Output of a DFT surrogate for possibly hypothetical materials (not simulated directly):

ML-r2SCAN+rVV10 gives amorphous Sn55In28Ga17 oxide (remark: a learned potential made the glass) a formation energy relative to the pure elements of -1.80 eV atom⁻¹.
ML-r2SCAN+rVV10 with HSE06 band edges predicts that a Re (0001)/Ga₂O₃ (010) (β-gallia structure) stack has a Schottky barrier height for electrons of 0.94 eV.
ML-DFT (r2SCAN) gives N₃Pt (110) (Pm-3n, No. 223) a vacuum work function of 4.93 eV.
ML-r2SCAN on a learned potential's paths gives H migration by the vacancy mechanism in C2H4N8O2Zn (C2/c) (charge: 2, path: the easiest) a migration energy ΔEm of 0.90 eV.
ML-DFT (r2SCAN) gives a-Hf-Ba-Zr-O (cation ratio Hf:Ba:Zr = 66:17:17) (remark: a learned potential made the glass) a static dielectric constant ε0 of 18.0.
ML-DFT (r2SCAN) gives Ti₂IrGa₃ (P4/mmm, No. 123) a plasma energy of 3.98 eV.
an ML model of the study of a defect (r2SCAN+rVV10, against HSE06's band edges) gives H at an interstitial site in BaMgCd₂Te₂S₂ (R3m, No. 160) (remark: further charges may be stable) a defect formation energy at mid-gap under the most favorable growth conditions of 1.49 eV.
ML-hybrid DFT (HSE06) gives Na₂Cu₂ThS₄ (Pbam, No. 55) an E_f of -1.32 eV atom⁻¹.
ML-DFT (r2SCAN) gives Ta₆Ni₁₆Ga₇ (Fm-3m, No. 225) an average linear thermal expansivity at T = 300 K of 9.4 10⁻⁶/K.
ML-DFT (r2SCAN) predicts that HfTaMnCo (P4mm, No. 99) has an estimated E_gap of 0.00 eV.
ML-DFT (r2SCAN) predicts that Mg2NbN3 (Fddd) has an isotope-pure κph at T = 300 K, averaged over directions (BTE, r2SCAN) of 12.0 W/(m·K).
ML-r2SCAN+rVV10 predicts that P-62m CaAgAs(10-10) on P-3m1 TiSe2(0001), fit 2 (remark: this method failed a lab check) has an ideal work of separation of 0.93 J/m^2.